{"compound": "BaThRu2Si2", "space_group": "Pmma", "method": "ML-r²SCAN", "bulk modulus B0 [GPa]": 49}
{"compound": "SrPtBi intermetallic", "space_group": "I41md", "method": "ML-r2SCAN+rVV10", "estimated Eg [eV]": 0.0}
{"compound": "Sr3Cr7Fe7Ni27Ge3", "space_group": "P1", "method": "ML-r²SCAN", "formation energy [eV per atom]": -0.1}
{"compound": "amorphous Si92Y6Ta2 oxynitride with 28% N", "method": "an ML model of a learned potential", "density ρ [g/cc]": 2.8}
{"compound": "Hf2MnOs2Si (hafnium manganese osmium silicide)", "space_group": "Cmcm", "method": "ML-r²SCAN", "shear elastic modulus [GPa]": 108}
{"compound": "YTa2Al4 intermetallic", "space_group": "I4/mmm", "method": "ML-r²SCAN", "shear elastic modulus [GPa]": 87}
{"compound": "NbS2 contact to ML MoSSe (S side down)", "method": "ML-r2SCAN+rVV10 with HSE06 band edges", "remark": "this method failed a lab check", "barrier height ΦBn [eV]": 1.5}
{"compound": "V3Ir4 intermetallic", "space_group": "I4/mmm", "system": "(105) facet", "method": "ML-r²SCAN", "surface energy γ [J m⁻²]": 2.7}
{"compound": "orthorhombic Bi2MoO6(100)/rhombohedral MoS2(0001) heterojunction", "method": "ML-r2SCAN+rVV10 with HSE06 band edges", "ΔEv (Bi2MoO6 relative to MoS2) [eV]": -1.8}
{"compound": "GeAsO3", "space_group": "Cc", "method": "ML-r2SCAN+rVV10", "estimated Eg [eV]": 3.5}
{"compound": "Mo5Ga6 intermetallic", "space_group": "Cmmm", "system": "(131) facet", "method": "an ML model of the study of adsorption in HSE06+D4 (starting from r2SCAN's structures)", "HSE06-D4 adsorption energy of CO [eV]": -2.1}
{"compound": "monoclinic ZrS3(001)/cubic SiC2N4(111) heterojunction", "method": "ML-r2SCAN+rVV10 with HSE06 band edges", "ΔEv (ZrS3 relative to SiC2N4) [eV]": 0.0}
{"compound": "a-Hf0.8Dy0.2O1.9 on top of GaN", "method": "ML-r2SCAN with hybrid band edges", "remark": "a learned potential made the glass; this method failed a lab check; 4f levels left out", "conduction band offset (Hf0.8Dy0.2O1.9 relative to GaN) [eV]": 1.8}
{"compound": "C16H40CuN14", "space_group": "I4/m", "method": "ML-r2SCAN+rVV10", "shear elastic modulus [GPa]": 6}
{"compound": "cubic ScSb(100) covered by cubic Pt(111)", "method": "ML-r2SCAN+rVV10", "remark": "this method failed a lab check", "work of separation [J m⁻²]": 2.9}
{"compound": "amorphous In22Ge14Se45S19", "method": "ML-r2SCAN+rVV10", "remark": "a learned potential made the glass", "modulus of elasticity in tension [GPa]": 27}
{"compound": "a-Si0.56Sr0.24Ta0.12Mg0.08O1.74", "method": "an ML model of a learned potential", "density ρ [g/cc]": 3.7}
{"compound": "NiV2O6", "space_group": "Amm2", "system": "(120) surface", "method": "ML-r²SCAN", "ionization potential (IP) [eV]": 7.7}
{"compound": "CaLaNdO4 (calcium lanthanum neodymium oxide)", "space_group": "I4mm", "method": "ML-r2SCAN+U", "static dielectric constant": 38}
{"compound": "Fm-3m Co2MnSi(110) on Fm-3m MgS(100)", "method": "ML-r2SCAN+rVV10 with HSE06 band edges", "remark": "this method failed a lab check", "barrier height ΦBn [eV]": 1.1}
{"compound": "ScRbBrF3", "space_group": "P-1", "system": "(-111) facet, from the bulk band edges", "method": "ML-r²SCAN", "ionization potential (IP) [eV]": 7.1}
{"compound": "TlAlRbCsSb2", "space_group": "R3", "method": "ML-r2SCAN+rVV10", "electron effective mass [m_e]": 0.6}
{"compound": "HgSnLa9Ge3N4", "space_group": "Pm", "method": "ML-r2SCAN+rVV10", "remark": "without LO-TO splitting", "top zone-centre optical mode [1/cm]": 424}
{"compound": "Mg2N3H5", "space_group": "P-1", "method": "ML-r2SCAN+rVV10", "bulk modulus B0 [GPa]": 28}